## tetragonal XeF2(101) deposited on cubic BaS(100)
ML-r2SCAN+rVV10 with HSE06 band edges results
valence band offset (XeF2 relative to BaS): -2.17 eV

## cubic RbH(100) deposited on hexagonal ZnO(11-20)
ML-r2SCAN+rVV10 with HSE06 band edges results
valence band offset (RbH relative to ZnO): -0.28 eV

## P42/mnm MgF2(100) on P2/c InTaO4(010)
ML-r2SCAN+rVV10 with HSE06 band edges results
valence band offset (MgF2 relative to InTaO4): -2.85 eV

## orthorhombic Ba2ZnSb2(110) deposited on hexagonal GaS(0001)
ML-r2SCAN+rVV10 with HSE06 band edges results
valence band offset (Ba2ZnSb2 relative to GaS): 2.25 eV